Machine-learning estimates, not calculations

| Compound | Case | Theory | Remark | Result |
|---|---|---|---|---|
| monoclinic HfO2 | P_O-Cu_i pair | ML-predicted HSE06 | shallow levels aren't counted | transition level above valence band (+1/0) 2.58 eV |
| wurtzite GaN | C on the Ga site paired with interstitial F | ML-estimated HSE06 | shallow levels aren't counted | location of ε(+2/+1) above the valence band edge 0.46 eV |